* β-Al0.5In0.25Ga1.25O3/β-In0.5Ga1.5O3 on β-Al1.25In0.25Ga0.5O3(010): an ML model of a dielectric-dependent hybrid with spin–orbit coupling (remark: this method failed a lab check) hole barrier from the first layer into the second 0.0 eV